Neural-network predictions for possibly hypothetical materials:

LaCo2Ga2B (P4/mmm), (111) surface by ML-r²SCAN → r²SCAN ΔE_ads(H) -0.6 eV
glassy Si–Ge–Al–O (26.7 at.% Si, 4.1 at.% Ge, 3 at.% Al and 66.2 at.% O) by ML-r2SCAN+rVV10 (remark: a learned potential made the glass) → volumetric mass density 2.4 g cm⁻³
Y2Si3In5 (C2/m) by ML-r²SCAN → plasma frequency ωp 3.8 eV
strontium aluminum iridium oxide Sr16AlIr7O32 (Pm, no. 6) by ML-PBE0 → predicted Eg 1.5 eV
Mg2PN3 (Cc, no. 9) by ML-SCAN → predicted Eg 4.0 eV
indium rhodium oxide InRhO4 (P21/c, no. 14) by ML-r²SCAN → predicted Eg 0.0 eV
TaSi2 (Fmmm), Ta and Si on each other's sites, charge: 0 by ML-r²SCAN → total energy change on exchanging the positions of two nearby atoms 4.4 eV
amorphous Sc67Ni23Zr10 oxide by ML-r2SCAN+rVV10 (remark: a learned potential made the glass) → volumetric mass density 4.4 g cm⁻³